crystal	functional	remark	result
ZrOS(110)/Bi2Te2Se(0001) heterostructure	ML-r2SCAN+rVV10 with HSE06 band edges	-	Ec(ZrOS) - Ec(Bi2Te2Se) 1.9 eV
LuNbO4(010)/ZrGeTe4(010) heterostructure	ML-r2SCAN+rVV10 with HSE06 band edges	-	Ec(LuNbO4) - Ec(ZrGeTe4) 0.9 eV
CaS(100)/trigonal Si3N4(10-10) heterostructure	ML-r2SCAN+rVV10 with HSE06 band edges	-	Ec(CaS) - Ec(Si3N4) -2.5 eV
BaSiF6(11-20)/CeO2(111) heterostructure	ML-r2SCAN+rVV10 with HSE06 band edges	-	Ec(BaSiF6) - Ec(CeO2) 4.0 eV
CaF2(111)/DyNiSb(110) heterostructure	ML-r2SCAN+rVV10 with HSE06 band edges	4f levels left out	Ec(CaF2) - Ec(DyNiSb) 2.2 eV
polar orthorhombic ZrO2(100)/SnO(001) heterostructure	ML-r2SCAN+rVV10 with HSE06 band edges	-	Ec(ZrO2) - Ec(SnO) 1.7 eV
CaZnF4(112)/polar orthorhombic ZrO2(110) heterostructure	ML-r2SCAN+rVV10 with HSE06 band edges	-	Ec(CaZnF4) - Ec(ZrO2) 0.2 eV
GaAs(110)/KMgH3(110) heterostructure	ML-r2SCAN+rVV10 with HSE06 band edges	-	Ec(GaAs) - Ec(KMgH3) 0.1 eV
Fm-3m KF(100) on P63mc ZnO(10-10)	ML-r2SCAN+rVV10 with HSE06 band edges	-	Ec(KF) - Ec(ZnO) 2.9 eV
hexagonal MoS2(0001)/NaMgF3(010) heterostructure	ML-r2SCAN+rVV10 with HSE06 band edges	-	Ec(MoS2) - Ec(NaMgF3) -4.2 eV
P212121 BaGeO3(001) on I-42d CuGaS2(110)	ML-r2SCAN+rVV10 with HSE06 band edges	-	Ec(BaGeO3) - Ec(CuGaS2) 0.5 eV
Ca2Nb2O7(110)/ZnTe(100) heterostructure, coincidence cell 2	ML-r2SCAN+rVV10 with HSE06 band edges	-	Ec(Ca2Nb2O7) - Ec(ZnTe) -1.1 eV
MgAl2O4(100)/GaF3(01-12) heterostructure	ML-r2SCAN+rVV10 with HSE06 band edges	-	Ec(MgAl2O4) - Ec(GaF3) 1.8 eV
Ca2GeO4(100)/Li2CN2(101) heterostructure	ML-r2SCAN+rVV10 with HSE06 band edges	-	Ec(Ca2GeO4) - Ec(Li2CN2) -0.8 eV
triclinic HfZrO4(001) [baddeleyite (001)]/BeTe(110) heterostructure	ML-r2SCAN+rVV10 with HSE06 band edges	-	Ec(HfZrO4) - Ec(BeTe) -0.6 eV
AlP(111)B/BP(110) heterostructure	ML-r2SCAN+rVV10 with HSE06 band edges	-	Ec(AlP) - Ec(BP) -0.6 eV